Surrogate-model predictions

tetragonal iron platinum (001) grown on cubic calcium selenide (100); ML-estimated r2SCAN+rVV10 (remark: this method failed a lab check: work of separation); work of separation W_sep: 1.3 J/m2
hexagonal palladium silicide (10-10) grown on orthorhombic Y3Ge5(010); ML-estimated r2SCAN+rVV10; work of separation W_sep: 2.4 J/m2
α-Pt2Si(101) grown on fcc copper(100); ML-estimated r2SCAN+rVV10; work of separation W_sep: 3 J/m2
P4/mbm Mo3B2(100) on P63/mmc K3Sb(10-10); ML-estimated r2SCAN+rVV10 (remark: this method failed a lab check: work of separation); work of separation W_sep: 1.1 J/m2
cubic cobalt monosilicide (110) grown on monoclinic copper germanium sulfide (010); ML-estimated r2SCAN+rVV10 (remark: this method failed a lab check: work of separation); work of separation W_sep: 1.4 J/m2
P42/mnm MoO2(100) on Fm-3m NiSi2(110); ML-estimated r2SCAN+rVV10; work of separation W_sep: 1.3 J/m2
NaTl-type LiGa(100) grown on rock-salt magnesium oxide (100); ML-estimated r2SCAN+rVV10 (remark: this method failed a lab check: work of separation); work of separation W_sep: 0.7 J/m2
R-3m Y2C(0001) on Pm-3m MgAu(110); ML-estimated r2SCAN+rVV10; work of separation W_sep: 2.2 J/m2
CaCu5-type ThIr5(10-10) grown on α-Ga(100); ML-estimated r2SCAN+rVV10; work of separation W_sep: 3.3 J/m2
hexagonal niobium nitride (10-12) grown on hexagonal Ti3Se4(10-10); ML-estimated r2SCAN+rVV10; work of separation W_sep: 2.5 J/m2
Fm-3m NbN(100) on P-43m Cu3VSe4(110); ML-estimated r2SCAN+rVV10 (remark: this method failed a lab check: work of separation); work of separation W_sep: 1 J/m2
ZrO2-terminated barium zirconate (001)–calcium(001) interface; ML-estimated r2SCAN+rVV10 (remark: this method failed a lab check: a work of adhesion's change between two substrates); work of separation W_sep: 1 J/m2
P-4m2 InGaSb2(100) [zincblende (110)] on Fm-3m Ar(111); ML-estimated r2SCAN+rVV10; work of separation W_sep: 0.1 J/m2
Chevrel-phase Mo3Te4(10-11) grown on trigonal Li2CeN2(0001); ML-estimated r2SCAN+rVV10 (remark: this method failed a lab check: work of separation); work of separation W_sep: 0.8 J/m2
Pnnm Ti2Se(100) on P41212 SiO2(001); ML-estimated r2SCAN+rVV10 (remark: this method failed a lab check: work of separation); work of separation W_sep: 2.5 J/m2
Fd-3m ScNi2(110) on Fm-3m Rh2P(110); ML-estimated r2SCAN+rVV10; work of separation W_sep: 4.1 J/m2